Estimates, from a fitted model

Table. ML-estimated fundamental band gap [electron volts].
Cu2Al2Si4O13 = 3.8
Cd₃As₁.₅₅P₀.₄₅ = 0.13
MgGaAlTe4 = 2.0
Hg₃As₀.₂₅P₀.₇₅O₄Cl = 3.1
NaInS₀.₂Se₁.₈ = 2.5
Na₂Si₂Zn₃S₈ = 3.7
CuH₂₄Br₂O₁₁.₅₂S₀.₄₈ = 3.4
Pr₄InFe₂SbS₁₁ = 0.9
ScH₆AsCO₅F = 4.9
NaHgPPb₃S₇ = 2.0
GaAs0.6Sb0.4 = 0.8
Yb2Te4Se0.05S0.95O14 = 3.3
LaN₅Ge₃ = 3.1
Ho₄Sb₅S₁₃ = 1.5
Co₀.₀₁TeSn₀.₉₉ = 0.23
Li₂CoGeSe₄ = 1.7
Hf6Co2Bi3Na3S20 = 1.1
Tl₂S₃ = 1.7
La₂Gd₅H₉C₄Se₁₅ = 2.1
K₂Rb₀.₇Tl₀.₃P₂S₆ = 2.8
Na₄Mn₅O₁₂ = 1.6
TbTlSe₀.₀₂S₁.₉₈ = 2.0
TiFe₂Si₀.₉₇Ge₀.₀₃ = 0.40
AlFe₂Te₄ = 0.35